Formula, Method, Remark, Result
"Ca0.5Pb0.5Zr0.5Hf0.5O3–Ba0.5Ca0.5Zr0.75Ge0.25O3 heterointerface, coherently strained to (001)-oriented AgNbO3", an ML model of a dielectric-dependent hybrid + SOC, this method failed a lab check, valence band step from Ba0.5Ca0.5Zr0.75Ge0.25O3 to Ca0.5Pb0.5Zr0.5Hf0.5O3 1.58 eV
"PbHfO3–BaxSr1−xZrO3 (x = 0.5) heterointerface, coherently strained to (001)-oriented LaScO3", an ML model of a dielectric-dependent hybrid + SOC, this method failed a lab check, valence band step from Ba0.5Sr0.5ZrO3 to PbHfO3 1.24 eV
PbSnO3/LaGaO3 on BiAl0.75Sc0.25O3(001), an ML model of a dielectric-dependent hybrid + SOC, this method failed a lab check, valence band step from LaGaO3 to PbSnO3 0.80 eV
"CaSnO3–SrxPb1−xHfO3 (x = 0.5) heterointerface, coherently strained to (001)-oriented SrTiO3", an ML model of a dielectric-dependent hybrid + SOC, this method failed a lab check, valence band step from Sr0.5Pb0.5HfO3 to CaSnO3 -1.65 eV
"SrHfxSn1−xO3 (x = 0.5)–BiAlxSc1−xO3 (x = 0.5) heterointerface, coherently strained to (001)-oriented NaNbO3", an ML model of a dielectric-dependent hybrid + SOC, this method failed a lab check, valence band step from BiAl0.5Sc0.5O3 to SrHf0.5Sn0.5O3 -1.40 eV
"BaTiO3–NaSbO3 heterointerface, coherently strained to (001)-oriented LaGaO3", an ML model of a dielectric-dependent hybrid + SOC, this method failed a lab check, valence band step from NaSbO3 to BaTiO3 1.17 eV
"BaSnO3–LaLuO3 heterointerface, coherently strained to (001)-oriented BaSnO3", an ML model of a dielectric-dependent hybrid + SOC, this method failed a lab check, valence band step from LaLuO3 to BaSnO3 -0.86 eV
"β-(AlxIn1−x)2O3 (x = 0.75)–β-AlGaO3 heterointerface, coherently strained to (001)-oriented β-Al0.5Ga1.5O3", an ML model of a dielectric-dependent hybrid + SOC, this method failed a lab check, valence band step from β-AlGaO3 to β-Al1.5In0.5O3 -0.07 eV